Machine-learning estimates, not calculations

Crystal & Symmetry & Case & Method & Result \\
\hline
bixbyite scandium oxide & - & (Li_Sc + Sn_Sc) complex & estimated HSE06 & pair binding energy (> 0 is attractive) for (Li_Sc-Sn_Sc)^{3-} from Li_Sc^{2-} + Sn_Sc^{-} -0.24 eV \\
bixbyite In2O3 & Ia-3 & Ge on In's site next to I on O's site & ML-estimated HSE06 & pair binding energy (> 0 is attractive) for neutral defects -0.11 eV \\